Learned estimates of DFT results for materials that may not exist (not calculations)

ML-TASK gives lithium aluminum selenide (P$\bar{4}$m2, tetragonal) a predicted band gap of 4.15 eV.
ML-r²SCAN predicts that the (101̄1) TmCu₅SnPt₅ surface (P3m1) has a surface energy of 1.54 J/m2.
ML-r2SCAN+rVV10 with HSE06 band edges predicts that the tetragonal CoPt(100)/rhombohedral Ga$_3$PO$_7$(11-20) interface (remark: this method failed a lab check) has an electron barrier of 1.89 eV.
ML-r2SCAN+rVV10 with HSE06 band edges predicts that In(101)/GeO$_2$(110) (rutile type) has an electron barrier of 0.42 eV.
ML-r²SCAN gives the Y_S–S_Y double antisite in SY$_4$Zn$_2$ (C2/m) (charge: 0) an energy to exchange two nearby atoms of 4.11 eV.
ML-r2SCAN, from the Fermi surface gives Be$_{13}$Zr (Fm-3c) a mean plasma frequency of 4.06 eV.
ML-r²SCAN predicts that O$_9$ZnZr$_4$ (C2/m) has a static dielectric constant of 23.8.
ML-r²SCAN predicts that Ag$_2$S$_2$SeTe (Cc) has a shear modulus of 10.0 GPa.
ML-DD-RSH-CAM with spin-orbit coupling predicts that Ag$_2$CdGeSe$_2$Te$_2$ (C2) has a predicted band gap of 0.95 eV.
ML-r2SCAN with HSE06 band edges predicts that a Te-for-As substitution in AsBBa$_3$O$_3$ (P6$_3$/mmc) (remark: further charges may be stable) has a transition level above valence band (+1/0) of 2.21 eV.
ML-r2SCAN+rVV10 predicts that CsAuI6 (P-1) has a formation energy of -0.49 eV/atom.
ML-HSE06 with spin-orbit coupling predicts that O$_4$PbZr (P2/c) has a predicted band gap of 3.26 eV.
ML-r2SCAN+rVV10 gives As$_2$Cs$_2$Cu$_3$Fr (R-3m) a mean electron effective mass of 0.37 m_e.
ML-r²SCAN predicts that BeCs$_4$Sn$_2$Te$_8$Zn (Cc) has a formation energy of -0.79 eV/atom.
ML-r2SCAN+rVV10 with HSE06 band edges predicts that CuAu(101)/cubic perovskite-structured KMgF$_3$(110) has an electron barrier of 3.86 eV.
ML-r²SCAN gives a neutral N vacancy in Hf$_5$N$_6$W (C2/m) (N-rich) a formation energy of 1.99 eV.
ML-HSE06 predicts that Ca2PrSbO6 (Fm-3m) (remark: 4f levels left out) has a predicted band gap of 4.86 eV.
ML-r2SCAN+rVV10 predicts that GeSe (Pnma) has a hole mass of 0.61 m_e.
ML-r2SCAN+rVV10 predicts that Rb2SiS4 (C2/m) has a hole mass of 1.96 m_e.
ML-r2SCAN+rVV10 gives Fr2PbI2Br2 (Fdd2) a hole mass of 0.64 m_e.
ML-HSE06 predicts that C$_{15}$H$_{14}$N$_2$OS (P2$_1$) has a predicted band gap of 3.78 eV.
ML-r²SCAN gives the NiSi$_2$/InGaP$_2$(001) contact an interface energy of 0.66 J/m².
ML-r²SCAN gives Ba$_2$Ca$_2$MgN$_6$Si$_2$(11-1) surface (C2/c) an ionization energy of 2.22 eV.
ML-r2SCAN+rVV10 with HSE06 band edges gives Nb(110) on SnO2-ended BaSnO3(001) (cubic perovskite structure) an electron barrier of -0.67 eV.
an ML model of the study of adsorption in HSE06+D4 (starting from r2SCAN's structures) predicts that the (001) surface of CuNiS2 (P-4m2) has an adsorption energy of N by HSE06+D4 of 1.86 eV.
ML-r²SCAN predicts that Ti3Sn on amorphous HfO2 with 7 O/nm² between them (remark: a learned potential made the glass) has a unrelaxed work of separation of 3.31 J/m².
ML-HSE06 predicts that an O self-interstitial in Bi$_4$Br$_2$O$_5$ (P2$_1$) (remark: further charges may be stable) has a transition level above valence band (+1/0) of 0.81 eV.
ML-r²SCAN gives CrMo$_5$Nb$_6$ (Immm) a predicted band gap of 0.00 eV.
ML-r2SCAN+rVV10 predicts that tetragonal MgF$_2$(100) grown on RuN$_2$(010) [Pnnm] (remark: this method failed a lab check) has a work of separation of 0.77 J/m².
ML-r2SCAN+rVV10 predicts that a-Se$_{41}$Sb$_{36}$Te$_{17}$Ag$_6$ (remark: a learned potential made the glass) has a density of 5.59 g/cm³.
ML-r²SCAN predicts that AuRb$_2$Sb(023) surface (Cmcm) has a surface energy of 0.25 J/m2.
ML-r²SCAN predicts that Hf$_4$Mg$_4$O$_{11}$ (Pm) (at 300 K) has an isotopically pure lattice thermal conductivity of 5.1 W/(m K).